Surrogate-model predictions (not calculations).

| formula | theory | remark | result |
|---|---|---|---|
| Al0.1875Ga0.8125As0.9375Sb0.0625/In0.0625Al0.3125Ga0.625As0.5P0.5 heterojunction on GaAs(110) | ML-HSE06 with spin–orbit coupling | this method failed a lab check | conduction-band edge of In0.0625Al0.3125Ga0.625As0.5P0.5 above that of Al0.1875Ga0.8125As0.9375Sb0.0625 0.2 eV |
| InSb0.125P0.875/MgSe heterojunction on InP(110) | ML-HSE06 with spin–orbit coupling | this method failed a lab check | conduction-band edge of MgSe above that of InP0.875Sb0.125 0.8 eV |
| Ge/Cd0.0625Zn0.9375Se heterojunction on GaAs(001) | ML-HSE06 with spin–orbit coupling | this method failed a lab check | conduction-band edge of Zn0.9375Cd0.0625Se above that of Ge 0.0 eV |
| GaP0.25As0.75/AlAs heterojunction on In0.125Ga0.875As(001) | ML-HSE06 with spin–orbit coupling | this method failed a lab check | conduction-band edge of AlAs above that of GaAs0.75P0.25 0.0 eV |
| GaP0.5625As0.4375/In0.5625Ga0.4375As0.1875P0.8125 heterojunction on GaAs(001) | ML-HSE06 with spin–orbit coupling | this method failed a lab check | conduction-band edge of In0.5625Ga0.4375As0.1875P0.8125 above that of GaAs0.4375P0.5625 -0.2 eV |
| Ga0.75Al0.25Sb/In0.5Al0.5As0.0625P0.9375 heterojunction on InP(001) | ML-HSE06 with spin–orbit coupling | this method failed a lab check | conduction-band edge of In0.5Al0.5As0.0625P0.9375 above that of Al0.25Ga0.75Sb -0.3 eV |
| In0.4375Ga0.5625As0.6875P0.3125/AlAs on GaAs(110) | ML-HSE06 with spin–orbit coupling | this method failed a lab check | conduction-band edge of AlAs above that of In0.4375Ga0.5625As0.6875P0.3125 0.2 eV |
| MgS/In0.375Al0.625P on GaAs(001) | ML-HSE06 with spin–orbit coupling | this method failed a lab check | conduction-band edge of In0.375Al0.625P above that of MgS -0.4 eV |
| In0.5Al0.0625Ga0.4375As0.75P0.25/InP heterojunction on GaAs(001) | ML-HSE06 with spin–orbit coupling | this method failed a lab check | conduction-band edge of InP above that of In0.5Al0.0625Ga0.4375As0.75P0.25 0.0 eV |
| Al0.625Ga0.375As/GaAs0.875P0.125 on GaAs(001) | ML-HSE06 with spin–orbit coupling | this method failed a lab check | conduction-band edge of GaAs0.875P0.125 above that of Al0.625Ga0.375As -0.2 eV |
| Ga0.3125Al0.6875As/In0.1875Al0.5625Ga0.25As heterojunction on InP(001) | ML-HSE06 with spin–orbit coupling | this method failed a lab check | conduction-band edge of In0.1875Al0.5625Ga0.25As above that of Al0.6875Ga0.3125As -0.1 eV |
| Al0.875In0.125Sb/In0.75Al0.25As0.0625Sb0.9375 heterojunction on InAs(001) | ML-HSE06 with spin–orbit coupling | this method failed a lab check | conduction-band edge of In0.75Al0.25As0.0625Sb0.9375 above that of In0.125Al0.875Sb -0.4 eV |
| Al0.6875Ga0.3125As/In0.5625Al0.4375As0.75P0.25 on GaAs(001) | ML-HSE06 with spin–orbit coupling | this method failed a lab check | conduction-band edge of In0.5625Al0.4375As0.75P0.25 above that of Al0.6875Ga0.3125As -0.2 eV |
| Cd0.8125Zn0.1875Se/Cd0.5Zn0.5Se heterojunction on InP(001) | ML-HSE06 with spin–orbit coupling | this method failed a lab check | conduction-band edge of Zn0.5Cd0.5Se above that of Zn0.1875Cd0.8125Se 0.2 eV |
| MgS0.375Se0.5625Te0.0625/In0.625Al0.25Ga0.125As heterojunction on InP(001) | ML-HSE06 with spin–orbit coupling | this method failed a lab check | conduction-band edge of In0.625Al0.25Ga0.125As above that of MgS0.375Se0.5625Te0.0625 -0.8 eV |
| Ga0.125In0.875As/GaSb0.8125As0.1875 heterojunction on GaSb(001) | ML-HSE06 with spin–orbit coupling | this method failed a lab check | conduction-band edge of GaAs0.1875Sb0.8125 above that of In0.875Ga0.125As 0.6 eV |